Estimated by a model fitted to DFT

At the ML-estimated HSE06 level, the Ar interstitial [-2] in Si2N2O (Cmc21) (orthorhombic) shows a kinetic barrier to long-range diffusion of 1.23 eV.
At the ML-estimated r2SCAN level, N on interstitial sites with charge -3 in wurtzite ZnO shows a migration enthalpy of 1.65 eV.
At the ML-estimated HSE06 level, interstitial Lu diffusion in GeO2 (P42/mnm) (rutile, charge +3) shows a migration enthalpy of 1.44 eV.
According to estimated HSE06, hydrogen migration by the interstitial mechanism in ZnTe (F-43m) (zinc-blende, charge -1) has a kinetic barrier to long-range diffusion of 0.93 eV.
At the ML-HSE06 level, S migration by the interstitial mechanism in GaSb (F-43m) (zinc-blende, charge 0) shows a kinetic barrier to long-range diffusion of 0.92 eV.
According to surrogate HSE06, the Lu_C-V_C pair, q = -1 in 4H-SiC has an energy barrier for diffusion (excluding formation) of 4.77 eV.
According to estimated HSE06, Hf migration by the interstitial mechanism in GaAs (F-43m) (zinc-blende, charge +2) has a long-range migration barrier of 1.71 eV.
At the estimated HSE06 level, the +1 state of mobile interstitial Sb in ZnSe (zinc-blende) shows a migration enthalpy of 0.63 eV.